Surrogate-model predictions

SiC (space group P63mc), vacancy-mediated As_C (V_C partner) carrying total charge +1, 4H; ML-r2SCAN; migration barrier 5.12 eV